Learned estimates of DFT results:

Q: What does ML-r2SCAN give for a-Si₀.₃₂S₀.₃Ge₀.₂₂Te₀.₁₆ (remark: a learned potential made the glass)?
A: The ε_s is 11.4.